Approximate values from a learned model:

| Formula | Symmetry | Case | Functional | Result |
|---|---|---|---|---|
| VGe₁₃ | C2/m, #12 | - | ML-DFT-r2SCAN | imaginary part of the interband dielectric function at 3 eV 21.8 |
| As₂Te₂O | R3̄m, #166 | - | ML-r²SCAN+rVV10 | hole effective mass in the ab plane 0.38 mₑ |
| MnHfAgIn | P4mm, #99 | - | ML-DFT-r2SCAN | smallest principal value of unscreened ħω_p 3.14 eV |
| AlCo₃ | P6̄m2, #187 | neutral vacant aluminum site, Al-rich | ML-DFT-r2SCAN | Δμ_tot 1.88 μ_B |